Output of a DFT surrogate for real and hypothetical materials (not calculations).

| Compound | Theory | Remark | Work of separation [J m-2] |
|---|---|---|---|
| Hf(0001) on LaOCl(001) (matlockite structure) | ML-r2SCAN+rVV10 | this method failed a lab check | 0.84 |
| Pt(111)/YB₂(101̄1) (aluminium diboride type) | ML-r2SCAN+rVV10 | this method failed a lab check | 4.19 |